BaRb2F4(221) (Pbam) / ML-r²SCAN+rVV10 / E_surf: 0.4 J m⁻²
V2N (Pbcn) / ML-DFT (LDA) / incompressibility: 306 GPa
FeVAlLu3GeO12 (Cm) / ML-r²SCAN+U and HSE06 / low-frequency dielectric constant: 17
SrLi3In3 (Pmmn) / ML-DFT-r2SCAN / direction-averaged coefficient of linear thermal expansion (CLTE) at room temperature: 24 ppm/K